ML estimates for materials that may not exist (not calculations).

non-crystalline Si₀.₈₆Y₀.₁₄O₀.₆₁₁N₀.₈₇₉ / ML-r2SCAN with HSE06's shift (remark: a learned potential made the glass; this method failed a lab check) / predicted optical band gap E_g from the Tauc plot: 4.66 eV
SrV₃O₆ (space group #77) / ML-r2SCAN+U / enthalpy of formation: -2.69 eV atom⁻¹
Ac3Ni2MnO9 (space group P-3m1) / ML-r2SCAN+U / unscreened plasma frequency: 1.96 eV
amorphous Nb0.8Ti0.2O2.06N0.23 on 4H-SiC / ML-r2SCAN with hybrid band edges (remark: a learned potential made the glass; this method failed a lab check) / conduction-edge offset (barrier for electrons): -0.42 eV
non-crystalline (SnO₂)₀.₆(GeO₂)₀.₂₈₉(In₂O₃)₀.₀₇₈(Al₂O₃)₀.₀₃₃ / ML-DFT (r2SCAN) (remark: a learned potential made the glass) / static dielectric constant: 13.0
BaLiLa₂Fe₂Si₂Sn(105) surface (space group #139) / ML-RPBE / NH₂ adsorption energy (RPBE): -0.91 eV
non-crystalline Sb₉Te₁₈S₇₃ / ML-r2SCAN+D3 (remark: a learned potential made the glass) / energy of formation per atom: 0.04 eV atom⁻¹
niobium metal (space group #194), arsenic dissolved at low concentration / ML-DFT (r2SCAN) / solution energy referenced to the solute's elemental chemical potential: -1.28 eV
Er6PdS2 (space group P-62m), (10-10) surface / ML-DFT (r2SCAN) / E_surf: 0.96 J m⁻²
ZrMo₇ (space group #12) / ML-DFT (r2SCAN) / predicted band gap: 0.00 eV
RaTcF5 (space group P-1) / ML-r2SCAN+rVV10 / predicted band gap: 1.62 eV
NaTl₃Te₂ (space group #12) / ML-r2SCAN+rVV10 / enthalpy of formation: -0.47 eV atom⁻¹